Estimates from a network trained on simulations for materials that may not exist (not calculations).

With ML-DFT-r2SCAN, we obtain for a (321)-oriented Cu2CdO3 surface [I4_1/amd, tetragonal] (from the bulk band edges) an electron affinity of 4.30 eV.

With ML-DFT-r2SCAN, we obtain for YSr2F7 [R-3, rhombohedral] a cohesive energy of 5.71 eV/atom.

Calculations on CuBaTlGeSe4 [I-4, tetragonal] with ML-DD-r²SCANH with spin-orbit coupling yield an excess of the least direct gap over the band gap by DD-r2SCANH of 0.084 eV.

With ML-r²SCAN+rVV10, we obtain for Re(10-10) (P6_3/mmc) grown on Ir2Si(001) (Pnma) a contact potential of -0.22 eV.

With ML-DFT-r2SCAN, we obtain for YOs2GeSe4 [Cm] an interband ε2 (2 eV) of 9.1.

Calculations on Ti2AuAl5 [Pbam] with ML-DFT-r2SCAN yield an interband ε2 (1.5 eV) of 18.5.

With ML-DFT-r2SCAN, we obtain for a (101)-oriented Al10Ca3Sr6O16F16 surface [I-42d, tetragonal] a filled surface states above valence top of 0.64 eV.

With ML-DFT-r2SCAN, we obtain for Co3SmP2 [Pmmn, orthorhombic] an interband ε2 (5 eV) of 8.8.